Provenance: each value below was estimated by a machine-learned model emulating the named method, and none was calculated or measured. Some random noise has been added.

Checked the ML-DFT-HSE06 binding energy (positive if they attract) (between neutral defects) for the iron–carbon complex (Fe<sub>i</sub>–C<sub>Zn</sub>) in B4 ZnO and got about 3.0 eV.
Applied to the Na_i-Au_Ga complex in CuAu-I ordered InGaAs2 (compositionally ordered alloy), ML-DFT-HSE06 gives the complex binding energy for neutral pair from neutral constituents (positive = bound) as about 1.1 eV.
The ML-DFT-HSE06 result for the E_bind (> 0 is attractive) for neutral pair from neutral constituents of a complex of a Li substitutional on N and a H substitutional on O in sinoite (disilicon dinitride oxide) is 0.87 eV.
Estimated defect-pair binding energy for the nearest-neighbour configuration of ruthenium at a site normally held by Mo and the palladium adatom in monolayer MoSe₂ (remark: all defects neutral) (ML-DFT-HSE06): 1.42 eV.
The predicted pair binding energy (neutral pair from neutral constituents, positive means attraction) for Zn on Ce's site next to interstitial Al in ceria (CeO2) (Fm-3m), using ML-DFT-HSE06, is 5.3 eV.
In the case of Br on O's site next to interstitial Fe in Cu2O (Pn-3m), the pairing energy (> 0 is attractive) for neutral defects from ML-DFT-HSE06 is about 1.08 eV.
The short answer is that the ML-DFT-HSE06 binding energy (positive if they attract) (between neutral defects) for interstitial C next to interstitial Fe in beta-Si3N4 (P63/m) is 4.6 eV.
Question: For the O-Cd pair (O(i)–Cd(Si)) in zircon-type ZrSiO4, what is the binding energy Eb for neutral defects (isolated defects minus complex) in ML-DFT-HSE06? Answer: 1.6 eV.
